# Learned estimates of DFT results for possibly hypothetical materials (not calculations)

Q: What does ML-HSE06+SOC give for the In0.5Ga0.5As0.4375P0.5625–GaAs heterointerface (substrate: GaAs(001)) (remark: this method failed a lab check)?
A: The band offset VBM(In0.5Ga0.5As0.4375P0.5625) − VBM(GaAs) is -0.15 eV.

Q: What does ML-HSE06+SOC give for the MgTe–Hg0.375Cd0.625S0.3125Te0.6875 heterointerface (substrate: CdTe(110)) (remark: this method failed a lab check)?
A: The band offset VBM(MgTe) − VBM(Hg0.375Cd0.625S0.3125Te0.6875) is -0.69 eV.